Task: estimate the ML-r²SCAN with hybrid band edges result for a-Si0.9Sr0.1O1.9/Si (remark: a learned potential made the glass; this method failed a lab check).
Answer: electron tunneling barrier 2.7 eV

Task: estimate the ML-r²SCAN with hybrid band edges result for a-Si0.7Be0.3O1.7/GaN (remark: a learned potential made the glass; this method failed a lab check).
Answer: electron tunneling barrier 4.1 eV

Task: estimate the ML-r²SCAN with hybrid band edges result for a-CaO/4H-SiC (remark: a learned potential made the glass; this method failed a lab check).
Answer: electron tunneling barrier -0.6 eV

Task: estimate the ML-r²SCAN with hybrid band edges result for a-La0.7Zr0.3O1.65/Ge7Sn (remark: a learned potential made the glass; this method failed a lab check).
Answer: electron tunneling barrier 3.2 eV

Q: What does ML-r²SCAN with hybrid band edges give for a-Ge0.6Hf0.4O2/GaN (remark: a learned potential made the glass; this method failed a lab check)?
A: The electron tunneling barrier is 1.5 eV.

Task: estimate the ML-r²SCAN with hybrid band edges result for a-SiO1.45N0.36/GaAs (remark: a learned potential made the glass; this method failed a lab check).
Answer: electron tunneling barrier 3.5 eV

Q: What does ML-r²SCAN with hybrid band edges give for amorphous Ba2Nb2O7 on GaN (remark: a learned potential made the glass; this method failed a lab check)?
A: The electron tunneling barrier is 1.6 eV.

Q: What does ML-r²SCAN with hybrid band edges give for a-Lu0.7Si0.3O1.65/4H-SiC (remark: a learned potential made the glass; this method failed a lab check)?
A: The electron tunneling barrier is 1.0 eV.

Task: estimate the ML-r²SCAN with hybrid band edges result for a-Al0.5B0.5O1.09N0.27/4H-SiC (remark: a learned potential made the glass; this method failed a lab check).
Answer: electron tunneling barrier 1.8 eV

Q: What does ML-r²SCAN with hybrid band edges give for a-Y0.6Ti0.4O1.7/SiGe (remark: a learned potential made the glass; this method failed a lab check)?
A: The electron tunneling barrier is 1.4 eV.

Q: What does ML-r²SCAN with hybrid band edges give for a-Lu2O3/SiGe3 (remark: a learned potential made the glass; this method failed a lab check)?
A: The electron tunneling barrier is 2.3 eV.

Task: estimate the ML-r²SCAN with hybrid band edges result for a-Al0.8Sn0.2O1.6/InSb (remark: a learned potential made the glass; this method failed a lab check).
Answer: electron tunneling barrier 2.0 eV

Task: estimate the ML-r²SCAN with hybrid band edges result for a-Si0.6Ho0.4O1.8/4H-SiC (remark: a learned potential made the glass; this method failed a lab check; 4f levels left out).
Answer: electron tunneling barrier 1.8 eV

Q: What does ML-r²SCAN with hybrid band edges give for amorphous Ho0.7Al0.3O1.5 on GaN (remark: a learned potential made the glass; this method failed a lab check; 4f levels left out)?
A: The electron tunneling barrier is 1.7 eV.

Task: estimate the ML-r²SCAN with hybrid band edges result for a-Be0.5B0.5O1.5N0.17/GaN (remark: a learned potential made the glass; this method failed a lab check).
Answer: electron tunneling barrier 3.6 eV

Task: estimate the ML-r²SCAN with hybrid band edges result for a-Ti0.8Si0.2O1.71N0.19/GaN (remark: a learned potential made the glass; this method failed a lab check).
Answer: electron tunneling barrier 0.8 eV

Q: What does ML-r²SCAN with hybrid band edges give for amorphous Si0.8Hf0.2O2 on GaP (remark: a learned potential made the glass; this method failed a lab check)?
A: The electron tunneling barrier is 3.1 eV.

Q: What does ML-r²SCAN with hybrid band edges give for a-Be0.6Ga0.4O1.2/ML WSe2 (remark: a learned potential made the glass; this method failed a lab check)?
A: The electron tunneling barrier is 1.0 eV.

Q: What does ML-r²SCAN with hybrid band edges give for a-Si0.6Hf0.4O2/ML WSe2 (remark: a learned potential made the glass; this method failed a lab check)?
A: The electron tunneling barrier is 1.9 eV.

Task: estimate the ML-r²SCAN with hybrid band edges result for a-Zr0.8La0.2O1.9/InGaSb2 (remark: a learned potential made the glass; this method failed a lab check).
Answer: electron tunneling barrier 2.6 eV

Q: What does ML-r²SCAN with hybrid band edges give for amorphous Mg0.6Zr0.4O1.4 on monolayer MoSe2 (remark: a learned potential made the glass; this method failed a lab check)?
A: The electron tunneling barrier is 2.5 eV.

Task: estimate the ML-r²SCAN with hybrid band edges result for a-In0.8Ti0.2O1.6/4H-SiC (remark: a learned potential made the glass; this method failed a lab check).
Answer: electron tunneling barrier -1.8 eV

Q: What does ML-r²SCAN with hybrid band edges give for amorphous GeO2 on InGaP2 (remark: a learned potential made the glass; this method failed a lab check)?
A: The electron tunneling barrier is 1.0 eV.

Task: estimate the ML-r²SCAN with hybrid band edges, after melting in r²SCAN result for a-CuO/SiGe (remark: this method failed a lab check).
Answer: electron tunneling barrier 0.7 eV

Q: What does ML-r²SCAN with hybrid band edges give for a-Nb0.8Zn0.2O1.6N0.4/GaN (remark: a learned potential made the glass; this method failed a lab check)?
A: The electron tunneling barrier is 0.5 eV.

Task: estimate the ML-r²SCAN with hybrid band edges result for a-Sc0.8Hf0.2O1.6/ML WS2 (remark: a learned potential made the glass; this method failed a lab check).
Answer: electron tunneling barrier 2.3 eV

Task: estimate the ML-r²SCAN with hybrid band edges result for a-Si0.8Hf0.2O2/InAlAs2 (remark: a learned potential made the glass; this method failed a lab check).
Answer: electron tunneling barrier 3.2 eV

Task: estimate the ML-r²SCAN with hybrid band edges result for a-Ge0.6Nb0.4O2.2/GaN (remark: a learned potential made the glass; this method failed a lab check).
Answer: electron tunneling barrier 1.2 eV

Q: What does ML-r²SCAN with hybrid band edges give for a-Ta0.6La0.4O2.1/GaN (remark: a learned potential made the glass; this method failed a lab check)?
A: The electron tunneling barrier is 1.7 eV.

Task: estimate the ML-r²SCAN with hybrid band edges result for a-Hf0.9Sr0.1O1.9/GaN (remark: a learned potential made the glass; this method failed a lab check).
Answer: electron tunneling barrier 2.0 eV

Task: estimate the ML-r²SCAN with hybrid band edges result for amorphous Hf0.8Lu0.2O1.9 on 4H-SiC (remark: a learned potential made the glass; this method failed a lab check).
Answer: electron tunneling barrier 0.8 eV

Task: estimate the ML-r²SCAN with hybrid band edges result for a-La0.6Zr0.4O1.03N0.44/GaN (remark: a learned potential made the glass; this method failed a lab check).
Answer: electron tunneling barrier 1.1 eV